Estimates from a network trained on simulations for real and hypothetical materials

With ML-HSE06 with spin–orbit coupling, we obtain for the Zn0.125Cd0.875S0.25Se0.75/AlGaSb (Al fraction 0.625) interface (substrate: GaSb(110)) (remark: this method failed a lab check) a valence band offset (Zn0.125Cd0.875S0.25Se0.75 relative to Al0.625Ga0.375Sb) of -1.41 eV. Calculations on the ZnMgTe (Zn fraction 0.625)/In0.125Al0.5625Ga0.3125As0.3125Sb0.6875 interface (substrate: In0.75Al0.25As(001)) with ML-HSE06 with spin–orbit coupling (remark: this method failed a lab check) yield a valence band offset (Zn0.625Mg0.375Te relative to In0.125Al0.5625Ga0.3125As0.3125Sb0.6875) of -0.58 eV. With ML-HSE06 with spin–orbit coupling, we obtain for the gallium arsenide/In0.75Al0.25As0.4375Sb0.5625 interface (substrate: InP(001)) (remark: this method failed a lab check) a valence band offset (GaAs relative to In0.75Al0.25As0.4375Sb0.5625) of -0.43 eV. Calculations on the AlGaAs (Al fraction 0.6875)/In0.4375Al0.5625P0.625Sb0.375 interface (substrate: GaAs(110)) with ML-HSE06 with spin–orbit coupling (remark: this method failed a lab check) yield a valence band offset (Al0.6875Ga0.3125As relative to In0.4375Al0.5625P0.625Sb0.375) of -0.66 eV. With ML-HSE06 with spin–orbit coupling, we obtain for the magnesium selenide/InAlAs (In fraction 0.625) interface (substrate: In0.625Al0.375As(001)) (remark: this method failed a lab check) a valence band offset (MgSe relative to In0.625Al0.375As) of -1.69 eV. With ML-HSE06 with spin–orbit coupling, we obtain for the AlGaN (Al fraction 0.3125)/In0.1875Al0.375Ga0.4375N interface (substrate: Al0.5Ga0.5N(10−10)) (remark: this method failed a lab check) a valence band offset (Al0.3125Ga0.6875N relative to In0.1875Al0.375Ga0.4375N) of -0.22 eV. Calculations on the Al0.1875Ga0.8125As0.4375P0.5625/aluminum phosphide interface (substrate: Ge(110)) with ML-HSE06 with spin–orbit coupling (remark: this method failed a lab check) yield a valence band offset (Al0.1875Ga0.8125As0.4375P0.5625 relative to AlP) of 0.65 eV. With ML-HSE06 with spin–orbit coupling, we obtain for the GaAs0.625P0.125Sb0.25/SiGe (Ge fraction 0.25) interface (substrate: Ge(110)) (remark: this method failed a lab check) a valence band offset (GaAs0.625P0.125Sb0.25 relative to Si0.75Ge0.25) of 0.23 eV. Calculations on the ZnCdSe (Zn fraction 0.1875)/Cd0.6875Mg0.3125S0.875Se0.125 interface (substrate: InP(001)) with ML-HSE06 with spin–orbit coupling (remark: this method failed a lab check) yield a valence band offset (Zn0.1875Cd0.8125Se relative to Cd0.6875Mg0.3125S0.875Se0.125) of 0.72 eV. Calculations on Zn0.4375Cd0.5625Se/AlSb on InP(001) with ML-HSE06 with spin–orbit coupling (remark: this method failed a lab check) yield a valence band offset (Zn0.4375Cd0.5625Se relative to AlSb) of -1.41 eV. Calculations on the In0.25Ga0.75As0.125P0.875/aluminum arsenide interface (substrate: GaAs(001)) with ML-HSE06 with spin–orbit coupling (remark: this method failed a lab check) yield a valence band offset (In0.25Ga0.75As0.125P0.875 relative to AlAs) of 0.23 eV. With ML-HSE06 with spin–orbit coupling, we obtain for the In0.1875Al0.0625Ga0.75Sb/InGaSb (In fraction 0.0625) interface (substrate: InAs(001)) (remark: this method failed a lab check) a valence band offset (In0.1875Al0.0625Ga0.75Sb relative to In0.0625Ga0.9375Sb) of 0.02 eV.